orthorhombic Pt₂Ca (space group Cmcm) | ML-r²SCAN | ωp: 3.86 eV
monoclinic CuMg₃Sr (space group P2₁/m) | ML-r²SCAN | ωp: 4.34 eV
orthorhombic Au₅AgZn₂La₄ (space group Immm) | ML-r²SCAN | ωp: 3.65 eV
Mo11RuSi24 (space group P1) | ML-r²SCAN | ωp: 1.30 eV
orthorhombic MoV (space group Imma) | ML-r²SCAN | ωp: 6.84 eV
Pd2ZrAu6 (space group C2/m) | ML-r²SCAN | ωp: 4.29 eV
monoclinic Sn₂Ru₆Sb (space group P2₁/c) | ML-r²SCAN | ωp: 2.39 eV
trigonal ScV₂As₂Hf₄ (space group P3m1) | ML-r2SCAN+rVV10 | ωp: 2.14 eV
Sr4MgTi2Ag2Sn (space group P4/m) | ML-r²SCAN | ωp: 1.64 eV
orthorhombic Ga₂Fe₅Ba (space group Immm) | ML-r²SCAN | ωp: 3.45 eV
orthorhombic RuTcLaSi₂ (space group Cmm2) | ML-r²SCAN | ωp: 3.22 eV
cubic AlCuNiSc (space group F4̄3m) | ML-r²SCAN | ωp: 5.14 eV
Cs3NaZn2F9 (space group P-3m1) | ML-r²SCAN | ωp: 0.61 eV
tetragonal Rh₉In₆Al₅Ta₃ (space group P4/nmm) | ML-r2SCAN+rVV10, from the Fermi surface | directionally averaged Drude plasma energy: 3.00 eV
orthorhombic Pd₇Ir₂₀ZnCa₁₆ (space group Pmmm) | ML-r²SCAN | ωp: 3.44 eV
rhombohedral Ni₈Mn₄Ge₃Si (space group R3̄m) | ML-r²SCAN | ωp: 5.24 eV
orthorhombic In₅Co₂Ca (space group Immm) | ML-r2SCAN+rVV10 | ωp: 2.78 eV
hexagonal Ga₂Pb₃RuSc₃ (space group P6̄2m) | ML-r²SCAN | ωp: 2.69 eV
monoclinic PdNiLa₃ (space group C2/m) | ML-r²SCAN | ωp: 2.39 eV
orthorhombic Ru₁₀Ir₂Cu₃Ga₉ (space group Immm) | ML-r²SCAN | ωp: 4.36 eV
tetragonal AuZn₃B (space group P4/mmm) | ML-r²SCAN | ωp: 6.33 eV
orthorhombic AlCo₂Fe₆Y₃ (space group Pmn2₁) | ML-r²SCAN | ωp: 2.26 eV
cubic BaCuTe₂ (space group Fd3̄m) | ML-r2SCAN+rVV10, from the Fermi surface | directionally averaged Drude plasma energy: 2.58 eV
tetragonal CoMn₄ (space group I4/mmm) | ML-r²SCAN | ωp: 3.46 eV